These calculated values have been blurred a little, so none is exact

monoclinic hafnia, nearest-neighbor Nb_Hf–Si_Hf pair by approximate HSE06 → Eb (energy released on pairing) for (Nb_Hf–Si_Hf)[1-] formed from Nb_Hf[1-] + Si_Hf[0] 0.32 eV